Values estimated by a neural network for real and hypothetical materials (not first-principles results)

We ran ML-r2SCAN+rVV10 on a neutral vacant Se site (Va(Se)) in Hf2ThMgCd2Se9 (P-1) (at the Se-rich extreme) and found that its formation enthalpy is 3.00 eV.

We ran ML-r2SCAN+rVV10 on a neutral vacant As site (Va(As)) in PbY2As4 (P2/m) (at the As-rich extreme) and found that its formation enthalpy is 1.13 eV.

We ran ML-r²SCAN on a neutral vacant Ni site (Va(Ni)) in Y2NiGaSi5 (Amm2) (at the Ni-rich extreme) and found that its formation enthalpy is 2.02 eV.

When a neutral vacant S site (Va(S)) in Sr2SiS4 (Fddd) (at the S-rich extreme) is calculated with ML-r²SCAN, the formation enthalpy is 3.26 eV.